Calculated results with some random noise added

{"compound": "monoclinic HfO2", "space_group": "#14", "system": "Sc_{Hf}–F_{i} complex", "method": "approximate HSE06", "remark": "Sc_Hf–F_i(0) can rearrange into a lower defect; the host may rearrange around Sc_Hf–F_i(0); Sc_Hf–F_i can rearrange into a lower defect; the host may rearrange around F_i(0); F_i can rearrange into a lower defect", "binding energy (positive if bound) for Sc_{Hf}^{×} + F_{i}^{×} ⇌ (Sc_{Hf}–F_{i})^{×} [eV]": 0.75}